# Neural-network predictions for real and hypothetical materials

ML-r²SCAN with hybrid band edges gives amorphous Ge0.9Hf0.1O2 on GaN (remark: a learned potential made the glass; this method failed a lab check) an electron barrier of 1.08 eV.
ML-r²SCAN with hybrid band edges predicts that the a-Zn₀.₈Ge₀.₂O₀.₈₇N₀.₂₂/Ge interface (remark: a learned potential made the glass; this method failed a lab check) has an electron barrier of 0.25 eV.
ML-r²SCAN with hybrid band edges predicts that the a-Zn₀.₈Si₀.₂O₀.₈₇N₀.₂₂/GaAs interface (remark: a learned potential made the glass; this method failed a lab check) has an electron barrier of 0.16 eV.
ML-r²SCAN with hybrid band edges gives the a-GaLuO₃/4H-SiC interface (remark: a learned potential made the glass; this method failed a lab check) an electron barrier of -0.32 eV.
ML-r²SCAN with hybrid band edges gives amorphous B0.7Si0.3O1.65 on GaN (remark: a learned potential made the glass; this method failed a lab check) an electron barrier of 4.58 eV.
ML-r²SCAN with hybrid band edges predicts that the a-Al₀.₇Ta₀.₃O₁.₈/Ge interface (remark: a learned potential made the glass; this method failed a lab check) has an electron barrier of 2.44 eV.
ML-r²SCAN with hybrid band edges gives the a-Lu₀.₉Al₀.₁O₁.₅/Ga₂AsSb interface (remark: a learned potential made the glass; this method failed a lab check) an electron barrier of 2.39 eV.
ML-r²SCAN with hybrid band edges predicts that the a-Al₀.₇Er₀.₃O₁.₅/GaAs interface (remark: a learned potential made the glass; this method failed a lab check; 4f levels left out) has an electron barrier of 2.19 eV.
ML-r²SCAN with hybrid band edges gives the a-Al₀.₇Si₀.₃O₀.₃₇N₀.₈₆/InGaAs₂ interface (remark: a learned potential made the glass; this method failed a lab check) an electron barrier of 2.57 eV.
ML-r²SCAN with hybrid band edges predicts that amorphous B0.7Ti0.3O1.65 on GaN (remark: a learned potential made the glass; this method failed a lab check) has an electron barrier of 1.90 eV.
ML-r²SCAN with hybrid band edges predicts that amorphous B0.8Ge0.2O1.6 on GaN (remark: a learned potential made the glass; this method failed a lab check) has an electron barrier of 3.57 eV.
ML-r²SCAN with hybrid band edges gives the a-Ni₀.₈Ta₀.₂O₁.₃/SiGe₃ interface (remark: a learned potential made the glass; this method failed a lab check) an electron barrier of 1.84 eV.